# Neural-network predictions for materials that may not exist

1. rhombohedral CuPd$_{2}$F$_{6}$ [R3, #146]: ML-r²SCAN+U shifted to the HSE06 gap n (E ∥ c, λ = 589 nm) 1.9
2. rhombohedral Rh$_{3}$AlLi$_{4}$O$_{8}$ [R$\bar{3}$m, #166]: ML-r2SCAN meta-GGA splitting of the top two valence bands 0.07 eV